Rough figures, taken from calculations and perturbed at random

monoclinic HfO2 [P21/c], first-neighbour pair formed by one Si atom in place of a host Hf atom and one Nb atom in place of a host Hf atom; approximate HSE06; complex binding energy for total charge -2: 0.41 eV